At the ML-HSE06 with spin–orbit coupling level, the In0.5Ga0.5As0.9375P0.0625/In0.625Ga0.375As0.5P0.5 heterojunction, coherently strained to (001)-oriented InP (remark: this method failed a lab check) shows an electron barrier from the first layer into the second of 0.13 eV.
According to ML-HSE06 with spin–orbit coupling, In0.5Ga0.5As/In0.8125Ga0.1875As0.625P0.375 on In0.25Ga0.75As(001) (remark: this method failed a lab check) has an electron barrier from the first layer into the second of 0.00 eV.
At the ML-HSE06 with spin–orbit coupling level, the SiGe (Ge content 53.125%)/InAlP (In content 31.25%) heterojunction, coherently strained to (001)-oriented Si (remark: this method failed a lab check) shows an electron barrier from the first layer into the second of -0.05 eV.
According to ML-HSE06 with spin–orbit coupling, In0.1875Al0.625Ga0.1875As/Al0.9375Ga0.0625As on In0.75Al0.25P(001) (remark: this method failed a lab check) has an electron barrier from the first layer into the second of -0.16 eV.
At the ML-HSE06 with spin–orbit coupling level, Al0.375Ga0.625As0.375P0.625/AlAs on GaAs(110) (remark: this method failed a lab check) shows an electron barrier from the first layer into the second of -0.12 eV.
At the ML-HSE06 with spin–orbit coupling level, the In0.25Ga0.75As0.6875Sb0.3125/In0.5Ga0.5As0.9375P0.0625 heterojunction, coherently strained to (001)-oriented GaAs (remark: this method failed a lab check) shows an electron barrier from the first layer into the second of -0.22 eV.
At the ML-HSE06 with spin–orbit coupling level, the GaAsSb (Sb content 50%)/Zn0.25Cd0.3125Mg0.4375S0.5Se0.5 heterojunction, coherently strained to (001)-oriented InP (remark: this method failed a lab check) shows an electron barrier from the first layer into the second of 0.06 eV.
At the ML-HSE06 with spin–orbit coupling level, the InAs/In0.4375Al0.25Ga0.3125As0.4375Sb0.5625 heterojunction, coherently strained to (001)-oriented GaAs (remark: this method failed a lab check) shows an electron barrier from the first layer into the second of 0.65 eV.